A fitted model's guesses for known or invented materials (not first-principles results)

Formula & Symmetry & Case & Functional & Ionization potential [eV] \\
\hline
rhombohedral SnCa$_2$GeO$_6$(0001) slab & R3, No. 146 & - & ML-r²SCAN & 4.4 \\
rhombohedral YGeS$_3$(3-2-12) slab & R-3, No. 148 & - & ML-r²SCAN & 6.1 \\
MgZrN2 & Pnma & (013) surface & ML-r2SCAN+rVV10 & 4.6 \\
tetragonal CoKO$_2$(001) slab & P4/nmm, No. 129 & - & ML-r2SCAN+U & 3.0 \\